{"compound": "strontium lithium sulfide (SrLi2S2)", "space_group": "Pnma, #62", "method": "ML-r²SCAN", "static permittivity": 10.8}
{"compound": "Cd2GeS4", "space_group": "P6_3/mcm, #193", "method": "ML-HSE06", "static permittivity": 11.4}
{"compound": "CaTi(BO3)2", "space_group": "R-3", "method": "ML-r2SCANh", "static permittivity": 13.5}
{"compound": "lanthanum magnesium nickel oxide (La2MgNiO6)", "space_group": "C2/m, #12", "method": "ML-r2SCAN+U and HSE06", "static permittivity": 21.3}
{"compound": "zinc manganese oxide (ZnMn2O8)", "space_group": "P-3, #147", "method": "ML-r2SCAN+U+rVV10 and HSE06", "static permittivity": 7.4}
{"compound": "Gd3Dy3ClO8F", "space_group": "P-4m2", "method": "ML-r²SCAN", "static permittivity": 19.0}
{"compound": "NaCuAl2Te4", "space_group": "Pc", "method": "ML-r2SCAN+rVV10 and HSE06", "static permittivity": 8.2}
{"compound": "BeAlAgTeSe2", "space_group": "P-1", "method": "ML-r2SCAN and r2SCAN+rVV10", "static permittivity": 8.9}
{"compound": "SnGeS2", "space_group": "P21/c", "method": "ML-r2SCAN and r2SCAN+rVV10", "static permittivity": 24.3}
{"compound": "B4O3N2", "space_group": "P2_1/m, #11", "method": "ML-r2SCAN, with HSE06's ε∞", "static permittivity": 4.40}
{"compound": "TlI", "space_group": "P63/mmc", "method": "ML-r²SCAN", "static permittivity": 16.6}
{"compound": "Ba8Co3Ni2B6O22", "space_group": "P-3, #147", "method": "ML-PBEsol+U", "static permittivity": 13.6}
{"compound": "Sr2MnGe2O7 melilite", "method": "ML-r2SCAN+U, with HSE06's ε∞", "static permittivity": 10.2}
{"compound": "La2(SeO3)3 (lanthanum(III) selenite)", "space_group": "P-42c, #112", "method": "ML-r²SCAN", "static permittivity": 11.3}
{"compound": "Na3Li(CN2)2", "space_group": "R-3", "method": "ML-r²SCAN", "static permittivity": 6.18}
{"compound": "scandium silver telluride (ScAgTe2)", "space_group": "P-42_1m, #113", "method": "ML-r2SCANh", "static permittivity": 22.7}
{"compound": "magnesium gallium nitride (Mg3Ga2N4)", "space_group": "C2/c, #15", "method": "ML-r2SCANh", "static permittivity": 16.0}
{"compound": "K2Mn(SeO4)2·2H2O", "space_group": "P-1, #2", "method": "ML-r²SCAN", "static permittivity": 6.44}
{"compound": "cesium vanadium tungsten oxide (Cs2VW3O12)", "space_group": "R-3m, #166", "method": "ML-r2SCAN0", "static permittivity": 50.4}
{"compound": "Y2Mo3O12 (yttrium molybdate)", "space_group": "Pbcn, #60", "method": "ML-HSE06", "static permittivity": 6.8}
{"compound": "Na2Li3Se2S3O15F5", "space_group": "I4mm, #107", "method": "ML-r2SCANh", "static permittivity": 4.85}
{"compound": "bismuth magnesium iodide (BiMg3I3)", "space_group": "I4_132, #214", "method": "ML-r2SCAN and r2SCAN+rVV10", "static permittivity": 9.9}
{"compound": "AgAl5Te4Se4", "space_group": "P-42m, #111", "method": "ML-r2SCAN and r2SCAN+rVV10", "static permittivity": 8.6}
{"compound": "gallium tin oxide (Ga4Sn3O12)", "space_group": "C2/m, #12", "method": "ML-r²SCAN", "static permittivity": 10.8}